ML estimates for real and hypothetical materials (not first-principles results):

With ML-r²SCAN, we obtain for LaGdSc2O7 (R-3m) a minimum lattice thermal conductivity of 1.36 W/mK.
Calculations on Be4HoGeN5 (Immm, no. 71) with ML-r²SCAN yield an electron DOS mass mde of 0.64 m₀.
Calculations on Cu2NiAg3 (Cmmm, no. 65) with ML-r²SCAN yield a Young's modulus of 106 GPa.
With ML-r²SCAN, we obtain for FeMn3Ta6Mg2 (Fmm2, no. 42) a luminous transmittance of a 10 nm thick film of 17.4 %.
With ML-r²SCAN, against HSE06's band edges, we obtain for hydrogen in an interstitial position in Hf3Lu6Y2Se18 (R-3, no. 148) a deepest defect level measured from the nearest band edge of 0.78 eV.
Calculations on GdSi17PN14O8 (I41/a) with ML-r²SCAN yield a spacing between the uppermost valence band and the next one of like spin of 0.021 eV.
With ML-r²SCAN+rVV10, we obtain for NiLi3F6 (P21/c, no. 14) an atomisation energy per atom of 4.17 eV atom⁻¹.
With ML-r²SCAN, we obtain for ScBaTe2F (P4/mmm, no. 123) an electron DOS mass mde of 0.83 m₀.
Calculations on Pd4CrSe8 (C2/m, no. 12) with ML-r²SCAN+rVV10 yield a V/N of 20.8 A^3/atom.
Calculations on HgGeTeO6 (P312, no. 149) with ML-r²SCAN yield a max. phonon frequency of 724 cm-1.
With ML-r²SCAN+rVV10, we obtain for NdAsSe (Amm2, no. 38) (remark: 4f moments left out) a magnetic moment per atom of 0.000 μB/atom.
Calculations on AlInY2Ni2Zr2 (P-4m2, no. 115) with ML-r²SCAN yield a second-order elastic constant C11 of 153 GPa.
Calculations on ZnNi2MoP3 (R3m, no. 160) with ML-r²SCAN+rVV10 yield a DOS at EF of 0.339 per eV per atom.
Calculations on NiNbSe5 (Cmcm, no. 63) with ML-r²SCAN+rVV10 yield a perceptual lightness L* of 73.4.
With ML-r²SCAN+rVV10 and r²SCAN, we obtain for antimonyl iodide (P4/nmm, no. 129) an average energy of the polar longitudinal-optic modes of 28.9 meV.
With ML-r²SCAN, we obtain for Ti4Sc2Hf9N12 (P-3m1, no. 164) an atomisation energy per atom of 7.07 eV atom⁻¹.